Estimated by a model fitted to DFT

Q: What does estimated r2SCAN+rVV10 give for a D8m W5Si3(100)/tetragonal NbP(001) junction?
A: The work per unit area to separate the interface into two free surfaces is 4.05 J/m^2.

Q: What does estimated r2SCAN+rVV10 give for an orthorhombic TiGe2(111)/tetragonal Co2B(101) junction?
A: The work per unit area to separate the interface into two free surfaces is 3.51 J/m^2.

Q: What does estimated r2SCAN+rVV10 give for a rhombohedral NiS(11-20)/cubic Sc3InN(100) junction?
A: The work per unit area to separate the interface into two free surfaces is 3.01 J/m^2.

Task: estimate the estimated r2SCAN+rVV10 result for a tetragonal Mo2N(101)/orthorhombic Ag3Sn(001) junction.
Answer: work per unit area to separate the interface into two free surfaces 3.19 J/m^2

Task: estimate the estimated r2SCAN+rVV10 result for a cubic ZnGa2O4(100)/cubic TiPtGe(100) junction.
Answer: work per unit area to separate the interface into two free surfaces 2.89 J/m^2

Task: estimate the estimated r2SCAN+rVV10 result for I4/m Ti4O5(001) on I4/mcm V5Si3(100).
Answer: work per unit area to separate the interface into two free surfaces 3.29 J/m^2

Task: estimate the estimated r2SCAN+rVV10 result for an α-Co2Si(100)/cubic HfC(100) junction.
Answer: work per unit area to separate the interface into two free surfaces 4.12 J/m^2

Q: What does estimated r2SCAN+rVV10 give for a tetragonal CsN3(110)/orthorhombic ThSe2(101) junction?
A: The work per unit area to separate the interface into two free surfaces is 0.22 J/m^2.

Q: What does estimated r2SCAN+rVV10 give for P63/mmc SrIn2P2(0001) on F-43m ZnSe(111)A?
A: The work per unit area to separate the interface into two free surfaces is 1.1 J/m^2.

Q: What does estimated r2SCAN+rVV10 give for a cubic ZrC(100)/rhombohedral KLaTe2(0001) junction (remark: this method failed a lab check: work of separation)?
A: The work per unit area to separate the interface into two free surfaces is 0.25 J/m^2.

Task: estimate the estimated r2SCAN+rVV10 result for MoC(10−11) covered by Pd(001) (remark: this method has passed no lab check, and failed one on pairs that react).
Answer: reversible work per unit area to separate the interface into two free surfaces 4.33 J/m^2

Q: What does estimated r2SCAN+rVV10 give for Pm-3m NiAl(110) on R-3m CaCN2(11-20) (remark: this method failed a lab check: work of separation)?
A: The work per unit area to separate the interface into two free surfaces is 0.67 J/m^2.

Task: estimate the estimated r2SCAN+rVV10 result for a hexagonal TaSi2(10-10)/SiO2(001) [I-42d] junction (remark: this method failed a lab check: work of separation).
Answer: work per unit area to separate the interface into two free surfaces 2.21 J/m^2

Q: What does estimated r2SCAN+rVV10 give for an antifluorite Rh2P(110)/cubic MgAg(100) junction?
A: The work per unit area to separate the interface into two free surfaces is 2.64 J/m^2.

Task: estimate the estimated r2SCAN+rVV10 result for NaF(001) covered by Li(110) (remark: this method failed a lab check: a work of adhesion's change between two substrates).
Answer: reversible work per unit area to separate the interface into two free surfaces 0.5 J/m^2

Task: estimate the estimated r2SCAN+rVV10 result for I4/mmm Pt2Si(101) on P21/m TaSe3(001).
Answer: work per unit area to separate the interface into two free surfaces 1.09 J/m^2

Task: estimate the estimated r2SCAN+rVV10 result for a cubic Ca(111)/orthorhombic MgGeN2(100) junction (remark: this method failed a lab check: work of separation).
Answer: work per unit area to separate the interface into two free surfaces 2.27 J/m^2

Task: estimate the estimated r2SCAN+rVV10 result for layered boron nitride-structured BN(0001) covered by Cr(110) (remark: this method failed its lab check).
Answer: reversible work per unit area to separate the interface into two free surfaces 1.26 J/m^2

Task: estimate the estimated r2SCAN+rVV10 result for an orthorhombic HfSi2(001)/hexagonal Ti(10-10) junction.
Answer: work per unit area to separate the interface into two free surfaces 4.1 J/m^2

Q: What does estimated r2SCAN+rVV10 give for Fm-3m NiSi2(111) on Fddd BaAu2P4(001) (remark: this method failed a lab check: work of separation)?
A: The work per unit area to separate the interface into two free surfaces is 1.61 J/m^2.

Task: estimate the estimated r2SCAN+rVV10 result for P63/mmc Cr2AlC(10-10) on F-43m BeTe(110) (remark: this method failed a lab check: work of separation).
Answer: work per unit area to separate the interface into two free surfaces 0.67 J/m^2

Task: estimate the estimated r2SCAN+rVV10 result for a rutile-type IrO2(110)/cubic MnS(100) junction (remark: this method failed a lab check: work of separation).
Answer: work per unit area to separate the interface into two free surfaces 1.35 J/m^2

Q: What does estimated r2SCAN+rVV10 give for a rutile-type IrO2(110)/B2 PrHg(110) junction?
A: The work per unit area to separate the interface into two free surfaces is 3.9 J/m^2.

Q: What does estimated r2SCAN+rVV10 give for RuSi(110) covered by Ir(111) (remark: this method has passed no lab check, and failed one on pairs that react)?
A: The reversible work per unit area to separate the interface into two free surfaces is 4.51 J/m^2.

Task: estimate the estimated r2SCAN+rVV10 result for a body-centered cubic Na(110)/hexagonal NiAs(10-11) junction.
Answer: work per unit area to separate the interface into two free surfaces 1.4 J/m^2

Task: estimate the estimated r2SCAN+rVV10 result for an orthorhombic CaTi2O4(010)/cubic MgAu(110) junction.
Answer: work per unit area to separate the interface into two free surfaces 1.69 J/m^2

Task: estimate the estimated r2SCAN+rVV10 result for an orthorhombic CoGe2(110)/trigonal Ta2C(01-11) junction.
Answer: work per unit area to separate the interface into two free surfaces 3.61 J/m^2

Q: What does estimated r2SCAN+rVV10 give for a tetragonal SnO2(110)/tetragonal Ca4Sb2O(001) junction?
A: The work per unit area to separate the interface into two free surfaces is 1.09 J/m^2.

Q: What does estimated r2SCAN+rVV10 give for a cubic Laves phase HfMo2(111)/cubic InSb(111)B junction (remark: this method failed a lab check: work of separation)?
A: The work per unit area to separate the interface into two free surfaces is 3.3 J/m^2.

Task: estimate the estimated r2SCAN+rVV10 result for a hexagonal ZnO(10-10)/orthorhombic PtF4(010) junction.
Answer: work per unit area to separate the interface into two free surfaces 0.88 J/m^2

Task: estimate the estimated r2SCAN+rVV10 result for Pnma PtSi(101) on Fm-3m Rb2O(111) (remark: this method failed a lab check: work of separation).
Answer: work per unit area to separate the interface into two free surfaces 0.68 J/m^2

Task: estimate the estimated r2SCAN+rVV10 result for a cubic MgPd(100)/cubic ZrN(100) junction.
Answer: work per unit area to separate the interface into two free surfaces 3.1 J/m^2